Note: every value here is a machine-learned estimate of the named method's result; none was calculated or measured. Some random noise has been added.

What does surrogate HSE06 give for the pairwise binding energy of the 1NN complex of an interstitial Al atom with the Zn_Si substitutional defect in SiGe (F-43m) (remark: all defects neutral)? 1.9 eV.
In this work, the binding energy (separated minus paired, all defects neutral) for the vanadium interstitial with O on the Ge sublattice as its nearest neighbour in SiGe, ordered as zinc blende (the real alloy is random) at the surrogate HSE06 level is about 2.51 eV.
The table lists the surrogate HSE06 total binding energy (fully separated minus clustered, neutral charge states throughout) for a dopant-vacancy complex of composition Ga2Be2V in Si as about 5.8 eV.
The surrogate HSE06 number for the pair stabilization energy (energy saved by combining two neutral defects into a neutral complex) of the O vacancy directly beside the Ca_Sc substitutional defect in Sc2O3 (Ia-3) is 4.4 eV.
When Pd occupying one Ge site in the first coordination shell of Mn on the Ge sublattice in Ge (Fd-3m) is treated with surrogate HSE06, the pair dissociation energy (energy needed to split the neutral pair into isolated neutral defects) is about 0.3 eV.
Note that the surrogate HSE06 neutral complex binding energy for the first-neighbour pair formed by a substitutional Al atom and a single Sn atom replacing Ge in Ge is 0.1 eV.
Here the trap binding energy (last interstitial only, all species neutral, positive if trapped) for C at an interstitial site bound to a single Bi2V defect in germanium is given by surrogate HSE06 as 2.4 eV.
The surrogate HSE06 number for the binding energy (neutral pair relative to its separate neutral parts, positive if bound) of the Fe_Al substitutional defect and one Sc atom in an interstitial position side by side in zinc-blende AlAs is 1.7 eV.
Method: surrogate HSE06; property: binding energy; structure: the O interstitial as a nearest neighbour of Na on the Ga sublattice in wurtzite GaN (remark: all defects neutral); value: about 1.65 eV.
Turning to the nearest-neighbour configuration of a single Au atom replacing Si and substitutional Sr on the Si site in SiGe, ordered as zinc blende (the real alloy is random), the surrogate HSE06 pair binding energy (neutral charge states, negative if unbound) amounts to 1.0 eV.
Property: relaxed film-substrate work of separation; system: La(001)/YF3(010) (β-YF3 structure) with an amount of B equivalent to 1.67 ML between film and substrate (remark: this method failed a lab check: a work of adhesion's change between two substrates); surrogate r2SCAN+rVV10 value: about 0.9 J/m2.
If you need the segregation energy for the C_i defect at the buried interface of TiC-covered Si(111) (remark: an idealized interface), surrogate r2SCAN gives about -3.2 eV.
The surrogate r2SCAN number for the minimum segregation energy (interface minus semiconductor interior, at the most favourable site) of substitutional As on the Si site at the interface between YSb and Si(001) (remark: an idealized interface) is about -1.6 eV.
In surrogate HSE06, the pairwise binding energy associated with Al at a site normally held by Si in the first coordination shell of substitutional Y on the Si site in silicon (remark: all defects neutral) is about 1.10 eV.
